Machine-learning estimates for known or invented materials (not first-principles results):

ML-DFT-r2SCAN run on HfTmN2 (P4/mmm, tetragonal) finished: intrinsic resistivity at 300 K = 11.8 μΩ·cm
ML-r2SCAN+rVV10 run on Cd3MgTe4 (P-4m2, tetragonal), neutral Te monovacancy, Te-rich finished: E_form = 2.92 eV